Surrogate-model predictions

Crystal & Symmetry & Case & Functional & Remark & Result \\
\hline
wurtzite AlN & P63mc & Ga on N's site next to Zn on Al's site & surrogate HSE06 & shallow levels aren't counted & +1/0 ionization level above the VBM 2.23 eV \\
c-Si & - & 1NN complex of the N interstitial with the Ag_Si substitutional defect & ML-predicted HSE06 & shallow levels aren't counted & transition level above valence band (+1/0) 0.21 eV \\